Properties predicted by machine learning for possibly hypothetical materials (not first-principles results).

When a (010)-oriented C14H12FNO2 surface (space group Pc, no. 7) is calculated with ML-r2SCAN meta-GGA, the VBM depth below vacuum is 5.41 eV.

When a (10-1)-oriented C13H17BrClNO2 surface (space group P2_1, no. 4) is calculated with ML-r2SCAN meta-GGA, the VBM depth below vacuum is 5.69 eV.

When a (001)-oriented Sc2Ba3O5Br2 surface (space group I4/mmm, no. 139) is calculated with ML-r2SCAN meta-GGA, the VBM depth below vacuum is 6.42 eV.

When a (100)-oriented TiSnO4 surface (space group I-4, no. 82) is calculated with ML-r2SCAN+rVV10, the VBM depth below vacuum is 8.43 eV.

We ran ML-r2SCAN meta-GGA on a (011)-oriented GaSr2Si2As5 surface (space group C222_1, no. 20) and found that its VBM depth below vacuum is 4.47 eV.

We ran ML-r2SCAN+rVV10 on a (010)-oriented Cu4Ga2NaPS4 surface (space group P-1, no. 2) and found that its VBM depth below vacuum is 4.64 eV.

When the (11-1) surface of NaAgF4 (space group C2/m) is calculated with ML-r2SCAN meta-GGA, the VBM depth below vacuum is 8.77 eV.

We ran ML-r2SCAN meta-GGA on a (100)-oriented Al2Te3 surface (space group Cmc2_1, no. 36) and found that its VBM depth below vacuum is 5.66 eV.

When a (10-1)-oriented AgMg9Li2K2S8Cl19 surface (space group Pm, no. 6) is calculated with ML-r2SCAN meta-GGA, the VBM depth below vacuum is 5.64 eV.

We ran ML-r2SCAN+rVV10 on a (130)-oriented BaNa5I7 surface (space group Cmcm, no. 63) and found that its VBM depth below vacuum is 5.91 eV.

We ran ML-r2SCAN+rVV10 on the (3-1-21) surface of Co2Sn3S3 (space group R-3) and found that its VBM depth below vacuum is 4.88 eV.

When a (110)-oriented BeCdTe2 surface (space group I-42d, no. 122) is calculated with ML-r2SCAN meta-GGA, the VBM depth below vacuum is 5.58 eV.

When the (111) surface of Rb2AgVSe4 (space group Fddd) is calculated with ML-r2SCAN+rVV10, the VBM depth below vacuum is 4.18 eV.

When the (103) surface of Be2InPN4 (space group I-42m) is calculated with ML-r2SCAN meta-GGA, the VBM depth below vacuum is 5.34 eV.

When a (111)-oriented AgPS3 surface (space group P4_2/mnm, no. 136) is calculated with ML-r2SCAN+rVV10, the VBM depth below vacuum is 5.84 eV.

When the (001) surface of YPSe4 (space group P-1) is calculated with ML-r2SCAN meta-GGA, the VBM depth below vacuum is 6.26 eV.

When the (100) surface of Ca2Al2O5 (space group P21/m) is calculated with ML-r2SCAN meta-GGA, the VBM depth below vacuum is 5.23 eV.

We ran ML-r2SCAN meta-GGA on the (010) surface of Mg6BeZn2Se9 (space group P-1) and found that its VBM depth below vacuum is 6.26 eV.

We ran ML-r2SCAN meta-GGA on a (10-14)-oriented Cd2Ca3As2Se2 surface (space group R-3m, no. 166) and found that its VBM depth below vacuum is 4.09 eV.

We ran ML-r2SCAN+U on a (11-1)-oriented FeCaSbO5 surface (space group C2/c, no. 15) and found that its VBM depth below vacuum is 5.72 eV.

When the (001) surface of ZnLa2F12 (space group P-1) is calculated with ML-r2SCAN+rVV10, the VBM depth below vacuum is 9.48 eV.

We ran ML-r2SCAN meta-GGA on a (102)-oriented ZnNd2BaTe5 surface (space group I4/mcm, no. 140) (remark: 4f levels left out) and found that its VBM depth below vacuum is 4.89 eV.

When the (010) surface of CsKBa4O5 (space group P-1) is calculated with ML-r2SCAN meta-GGA, the VBM depth below vacuum is 2.32 eV.

We ran ML-r2SCAN meta-GGA on the (001) surface of Rb3AgSi4 (space group Pmmn) and found that its VBM depth below vacuum is 2.01 eV.